Estimates for ideal, clean interfaces

Calculations on AlInAs2(100) (P-4m2) [zincblende (110)]/HfO2(100) (P42/nmc) with estimated r2SCAN+rVV10 yield a work of separation of 1.1 J/m².
With estimated r2SCAN+rVV10, we obtain for CoSn2(100) (I4/mcm)/WTe2(001) (Pmn21) a work of separation of 0.5 J/m².
With estimated r2SCAN+rVV10, we obtain for TaNi2(001) (I4/mmm)/Sr4P2O(001) (I4/mmm) (remark: this method failed a lab check: work of separation) a work of separation of 1.7 J/m².
With estimated r2SCAN+rVV10, we obtain for Pt3Si(10-1) (C2/m)/Ge(110) (Fd-3m) (remark: this method failed a lab check: work of separation) a work of separation of 2.7 J/m².
Calculations on Pt3Ge(101) (I4/mcm)/WSe2(0001) (P63/mmc) with estimated r2SCAN+rVV10 (remark: this method failed a lab check: work of separation) yield a work of separation of 1 J/m².
Calculations on TaN(10-11) (P-6m2)/TbMg(110) (Pm-3m) with estimated r2SCAN+rVV10 yield a work of separation of 2.9 J/m².
With estimated r2SCAN+rVV10, we obtain for LaSe(100) (Fm-3m)/KErTe2(11-20) (R-3m) (remark: this method failed a lab check: work of separation) a work of separation of 0.7 J/m².
With estimated r2SCAN+rVV10, we obtain for RbLuSe2(10-14) (R-3m)/BiNbO4(010) (Pnna) a work of separation of 0.5 J/m².
With estimated r2SCAN+rVV10, we obtain for Cr3C2(101) (Pnma)/FeCo(110) (Pm-3m) a work of separation of 4.7 J/m².
With estimated r2SCAN+rVV10, we obtain for Tl(0001) on Nb-ended Nb2AlC(0001) (211 MAX structure) (remark: this method has passed no lab check, and failed one on pairs that react) a work of separation of 2.4 J/m².
Calculations on Hf2Si(211) (I4/mcm)/SrF2(111) (Fm-3m) with estimated r2SCAN+rVV10 (remark: this method failed a lab check: work of separation) yield a work of separation of 1 J/m².
With estimated r2SCAN+rVV10, we obtain for Im-3m Fe(100) on Pm-3m VIr3(100) a work of separation of 5.4 J/m².
Calculations on the Pd(001)/Ta-terminated CuAl2-structured Ta2B(001) interface with estimated r2SCAN+rVV10 (remark: this method has passed no lab check, and failed one on pairs that react) yield a work of separation of 5.5 J/m².
With estimated r2SCAN+rVV10, we obtain for P4/mmm FePd(001) on P63/mmc Ti3SiC2(10-12) a work of separation of 4.3 J/m².
Calculations on P6/mmm LaGa2(10-12) on P6/mmm NdGa2(10-12) with estimated r2SCAN+rVV10 yield a work of separation of 3 J/m².
Calculations on PtSb(10-11) (P63/mmc)/Nb(110) (Im-3m) with estimated r2SCAN+rVV10 yield a work of separation of 3.3 J/m².
With estimated r2SCAN+rVV10, we obtain for C2/m BiSe2(10-1) on I4/mmm Ba2PbO4(110) a work of separation of 0.8 J/m².
With estimated r2SCAN+rVV10, we obtain for MoP2(021) (Cmc21)/Ti2GaN(10-10) (P63/mmc) a work of separation of 1.7 J/m².
With estimated r2SCAN+rVV10, we obtain for TbTe(100) (Fm-3m)/Mg3P2(100) (Ia-3) (remark: this method failed a lab check: work of separation) a work of separation of 0.8 J/m².
Calculations on C(0001) (P63/mmc)/NiB(111) (Cmcm) with estimated r2SCAN+rVV10 yield a work of separation of 0.4 J/m².
With estimated r2SCAN+rVV10, we obtain for the Pt(001)/CrB-structured YSi(010) interface (remark: this method has passed no lab check, and failed one on pairs that react) a work of separation of 4.4 J/m².
With estimated r2SCAN+rVV10, we obtain for Pa(101) (I4/mmm)/AlN(11-20) (P63mc) (remark: this method failed a lab check: work of separation) a work of separation of 3.1 J/m².
Calculations on LaRu2(111) (Fd-3m)/ScAs(100) (Fm-3m) with estimated r2SCAN+rVV10 yield a work of separation of 1.7 J/m².
With estimated r2SCAN+rVV10, we obtain for LaMg(110) (Pm-3m)/PtTe2(0001) (P-3m1) a work of separation of 1.6 J/m².